Output of a DFT surrogate for possibly hypothetical materials (not calculations):

Crystal, Symmetry, Functional, Lightness in the CIE L*a*b* color space
orthorhombic Pd4Sn3GaZn2VSc3, #69, ML-DFT (r2SCAN), 78
orthorhombic GaAuSr, #62, ML-r2SCAN+rVV10, 77
tetragonal Bi2Pt2IrMg, #122, ML-DFT (r2SCAN), 77
monoclinic Ba12Sr4Sn3Ge4Au, #11, ML-DFT (r2SCAN), 72
cubic Sn4Ni, #229, ML-DFT (r2SCAN), 88
tetragonal Zn2IrRuCo2Ta2, #115, ML-DFT (r2SCAN), 76
tetragonal InAuCa, #130, ML-DFT (r2SCAN), 82
tetragonal MgPr2Ge2, #127, ML-DFT (r2SCAN), 75
orthorhombic Nb2Cr5SiGa2, #65, ML-DFT (r2SCAN), 78
orthorhombic Pt3Ti, #71, ML-DFT (r2SCAN), 82
monoclinic ordered Sr2.5Ca0.5Sb2, #12, ML-r2SCAN+rVV10, 67
rhombohedral Co2Pt2Pd3, #166, ML-DFT (r2SCAN), 86
rhombohedral Ir6Ni15Cu4Ga2Zn3, #166, ML-DFT (r2SCAN), 84
Ca2YAg2, P4/mbm, ML-DFT (r2SCAN), 84
orthorhombic Pt2Pd3Ta, #65, ML-DFT (r2SCAN), 82
rhombohedral NbTi2CoS6, #166, ML-DFT (r2SCAN), 66